# Learned estimates of DFT results for real and hypothetical materials (not first-principles results)

ML-r2SCAN+rVV10 run on GaOSe in P3m1 finished: Drude plasma energy ħΩ_p = 4.7 eV
ML-HSE06 + SOC run on Si₁₋ₓGeₓ (x = 0.1875)/InₓAl₁₋ₓP (x = 0.8125) interface, coherently strained to (001)-oriented GaAs (remark: this method failed a lab check) finished: CBO (In₀.₈₁₂₅Al₀.₁₈₇₅P − Si₀.₈₁₂₅Ge₀.₁₈₇₅) = 0.5 eV
ML-HSEsol run on Sn₂Mo₃O₈ in R3m finished: estimated electronic band gap = 2.2 eV
ML-r2SCAN with HSE06 band edges run on interface between Nb₄N₅ and AlN(0001̄) (remark: this method failed a lab check) finished: n-type Schottky barrier height = 2.4 eV
ML-r2SCAN run on AgY₂In₂ in P4/mbm finished: E_f = -0.5 eV/atom
ML-PBEsol run on Nb2BeGe in P21/m, (001) surface finished: work function φ = 3.8 eV
ML-r2SCAN+U run on NaSbBiF6 in P-31c finished: conduction-band effective mass = 1.1 m_0
ML-r2SCAN run on MgIr3 in Imm2, (010) surface finished: surface energy per unit area = 2.2 J/m²
ML-r2SCAN+U run on Cd₂NiNb₂O₈ in C2/c (remark: without LO-TO splitting) finished: highest phonon wavenumber at q = 0 (without LO–TO splitting) = 811 cm-1
ML-r2SCAN run on Cs₃ZrUAg₃Se₄S₃ in C2/c finished: high-frequency dielectric constant ε∞ = 5.9
ML-HSE06 run on KRb₂TiPW₃O₁₅ in P1̄ finished: estimated electronic band gap = 4.6 eV
an ML model of the study of adsorption in HSE06+D4 (starting from r2SCAN's structures) run on MnZnSb in P21/m, (10-2) surface finished: H adsorption energy (HSE06+D4) = 0.0 eV
ML-r2SCAN run on Nb₂CuSi₂(112) surface in Immm finished: energy of hydrogen adsorption with the regularized-restored SCAN (r²SCAN) functional = -0.5 eV
ML-r2SCAN run on Li₃KAs₂O₅ in Cm finished: conduction-band effective mass = 1.6 m_0
ML-r2SCAN run on beta-W, dilute limit of Sr doping finished: solution energy relative to the elemental solute = 6.5 eV
ML-HSE06 run on Mg2Cd4Sb2O9 in Pbcm finished: high-frequency dielectric constant ε∞ = 4.3
ML-r2SCAN+rVV10 with HSE06 band edges run on SnSe₂ in P2₁/c, tin-site vacancy (V_Sn), in the growth that favours it most (remark: further charges may be stable) finished: energy of defect formation with the Fermi level at the gap centre = 1.3 eV
ML-r2SCAN run on amorphous La51Fe22Pb17Co10 oxide (remark: a learned potential made the glass) finished: static dielectric constant ε0 = 21
ML-r2SCAN run on Ti₃Ag gate electrode on amorphous ZrO₂ (remark: a learned potential made the glass) finished: unrelaxed interfacial separation energy per unit area = 3.6 J/m²
ML-r2SCAN run on interface between MoPt₂Si₃ and β-Ga₂O₃(001) finished: interfacial energy = 0.4 J/m²
ML-r2SCANh run on ZnBe₂Se₂S in Pc (remark: without LO-TO splitting) finished: highest phonon wavenumber at q = 0 (without LO–TO splitting) = 572 cm-1
ML-r2SCAN run on Mg₆Zn₂In in Immm finished: shear modulus G = 22 GPa
ML-r2SCAN, quasi-harmonic to first order run on WMoO₄ in Pmc2₁ finished: r²SCAN orientation-averaged coefficient of linear thermal expansion at 300 K = 3 ×10⁻⁶ K⁻¹
ML-r2SCAN+rVV10 run on non-crystalline 71.5TiO₂-11.7Al₂O₃-16.8SiO₂ (mol%) (remark: a learned potential made the glass) finished: Young's modulus of elasticity = 115 GPa